ML-r2SCAN+rVV10 predicts that H17C19BrO2 in P31, no. 144 has an energy separation between the two lowest conduction bands of 0.01 eV.
ML-r²SCAN gives Sr4Zn2SiGe3S12O2 in P1, no. 1 (at T = 300 K) a κL at 100 nm grain size of 1.01 W/(m·K).
ML-r²SCAN predicts that intermetallic YCo2Zn3 in P6/mmm, no. 191 has a C_abs/V of a small sphere in water (400–700 nm) of 18.8 μm²/μm³.
ML-r²SCAN gives La3Gd9Dy2V12S2O49 in C222 a n_max − n_min of 0.105.
ML-r2SCAN shifted to the HSE06 gap predicts that ZnPd(CN)4 in P42/mcm has a lowest photon energy with direct absorption coefficient α_dir ≥ 10 μm⁻¹ of 5.64 eV.
ML-HSE gives ZnPt(SN)4 in P42/mcm a reflectivity below the band gap of 0.129.
ML-r²SCAN predicts that intermetallic Sm2Ga2Pb in P4/mbm, no. 127 has a Fermi-level density of states of 0.322 per eV per atom.
ML-r2SCAN with HSE06 band edges predicts that the Si(111)/Zr2Ag interface (remark: this method failed a lab check) has a hole barrier height of 0.81 eV.